Task: estimate the ML-r²SCAN+U+rVV10 shifted to the HSE06 gap result for Sc₂SiNiF₁₃ (Pbcn).
Answer: onset of direct absorption at 10 per μm 4.40 eV

Q: What does ML-r²SCAN give for ScAgTeS (P2₁) (temperature: 300 K)?
A: The lattice thermal conductivity in 100 nm grains is 0.70 W/(m K).

Q: What does ML-r²SCAN+rVV10 give for Sc6PtAs2Se3 (C2/m)?
A: The bulk over shear modulus is 1.82.

Task: estimate the ML-r²SCAN+rVV10 result for the K(110)/TaN-terminated TaN(0001) (ε-TaN structure) interface (remark: this method failed a lab check).
Answer: work of adhesion (at most twice the metal's surface energy) 0.263 J/m²

Q: What does ML-r²SCAN+rVV10 shifted to the HSE06 gap give for K₃CeSmTe₂I₈ (C2) (remark: 4f levels left out)?
A: The estimated onset above band gap is 0.154 eV.

Q: What does ML-r²SCAN give for Ag₂Ga₂Se₃S (C2)?
A: The largest harvesting figure is 1.41 GPa.

Task: estimate the ML-r²SCAN result for In₈Fe₁₅Ge₉C₂ (P6₃/mcm).
Answer: Debye temperature of the mean phonon frequency 371 K

Q: What does ML-r²SCAN+rVV10 give for Rb6HCl5 (C2/m)?
A: The hole density of states mass is 18.1 m_e.

Q: What does ML-r²SCAN+rVV10 give for ZrScAlSeS₃ (I222)?
A: The states at Fermi level is 0.125 per eV per atom.

Q: What does ML-r²SCAN give for RbSc(NH2)4 (C2/c)?
A: The distance to the next valence band is 0.009 eV.

Q: What does ML-r²SCAN+rVV10 give for Zn₄BeTe₅ (P3m1)?
A: The gap slope with pressure is 45 meV/GPa.

Task: estimate the ML-r²SCAN result for Sr₃ZnTa₂O₉ (strontium zinc tantalate) (P6̄c2).
Answer: electron mass (in the ab plane) 1.34 m_e